# Surrogate-model predictions for possibly hypothetical materials (not calculations)

ML-r2SCAN+rVV10 gives amorphous Ge30Si9Se61 (remark: a learned potential made the glass) a mass density ρm of 4.16 g cm⁻³.

an ML model of the study of adsorption in HSE06+D4 (starting from r2SCAN+rVV10's structures) gives the (010) surface of MgSnN2 [Pna21] an E_ads(S) from HSE06+D4 of -0.70 eV.

ML-r2SCAN, quasi-harmonic to first order gives monoclinic Na₅Nd₄Cu(BO₃)₆ [Cm] a mean linear thermal expansion coefficient at room temperature from r2SCAN of 12.1 ppm/K.

ML-r2SCAN+rVV10 predicts that AgSbTe [P4mm] has a compression modulus of 53 GPa.

ML-r2SCAN+rVV10 gives orthorhombic Fr₂Sr₂Be₂Bi₅Sb₂ [Imm2] a compression modulus of 25.6 GPa.

ML-HSE06 predicts that hexagonal KNaNb₃VO₁₁(101̄1) [P6̄m2] (from the bulk band edges) has an ionisation energy of 7.89 eV.

ML-r2SCAN+U predicts that monoclinic Sr₂VOH₆ [Cc] has a heat of formation of -0.97 eV per atom.

ML-r2SCAN with HSE06 band edges predicts that the PtIn₂–AlGaAs₂(110) interface (remark: this method failed a lab check) has an n-SBH of 1.06 eV.

ML-HSE06+D3 gives Ba3Sr2Lu2Sn3Se3O23 [P-1] a heat of formation of -2.09 eV per atom.

ML-r2SCAN+rVV10 predicts that the CaMoO₄(001)/Ga(010) interface (remark: this method failed a lab check) has a work of interfacial separation per unit area of 0.52 J/m2.

ML-r2SCAN predicts that melt-quenched amorphous Si₁₃B₆₂N₁₄H₁₁ (at.%, density 2.488 g/cm³) (remark: a learned potential made the glass) has a static dielectric constant ε0 of 14.9.

ML-r2SCAN predicts that Ru3W on amorphous ZrO2 with 4.5 O/nm² between them (remark: a learned potential made the glass) has an unrelaxed interfacial separation energy per unit area of 2.67 J/m2.

ML-r2SCAN gives monoclinic LaYS₄ [P2₁] an electron effective mass of 0.45 m_0.

ML-DD-RSH-CAM gives V_O in rhombohedral La₂O₃ [R3̄c] (remark: further charges may be stable) a transition level ε(0/+) measured from the VBM of 5.07 eV.

ML-r2SCAN+U predicts that triclinic FeRh₁₅O₂₄ [P1] has a predicted electronic band gap of 1.00 eV.

ML-HSE06 on a learned potential's paths gives migration of the O vacancy in tetragonal BaSr₃Ca₆O₁₀ [P422] (ion charge: -2, path: the easiest) a migration barrier Em of 1.14 eV.

ML-r2SCAN predicts that tetragonal V₄MoMn(203) [P4/mmm] has a surface energy per unit area of 2.71 J/m2.

ML-r2SCAN predicts that V_Cu⁰ in monoclinic Cu₂CdIn₂S₅ [Cm] (copper-rich environment) has an E_f of 0.43 eV.

ML-PBEsol gives monoclinic Rb₅Na₅Yb₄Lu₆O₂₀ [Cc] a heat of formation of -2.65 eV per atom.

ML-r2SCAN+rVV10 predicts that the dilute limit of Rh doping in hexagonal C [P6₃/mmc] has a solution enthalpy referenced to the pure solute element of 5.53 eV.

ML-r2SCAN+rVV10 with HSE06 band edges predicts that monolayer WS2 on Tl(10-10) (remark: this method failed a lab check) has an n-SBH of 0.32 eV.

ML-r2SCANh predicts that orthorhombic ordered Mg₀.₂Zn₀.₈O [Cmc2₁] (remark: without LO-TO splitting) has a highest Γ-point phonon frequency of 583 1/cm.

ML-r2SCAN+rVV10 gives tetragonal TiCdAuSiTe₄(110) [I4̄] a surface energy per unit area of 0.43 J/m2.

ML-r2SCAN gives NaPbP3O9 [P-1] (at 300 K) a κL (isotopically pure) of 1.08 W/(m·K).